Machine-learning estimates, not calculations

surrogate r²SCAN+rVV10 predicts that the platinum (110)/dititanium oxide (01-11) interface has a work of separation of 4.82 J/m². surrogate r²SCAN+rVV10 gives the sodium fluoride (100)/rubidium hexachlorotellurate (100) interface a work of separation of 0.18 J/m².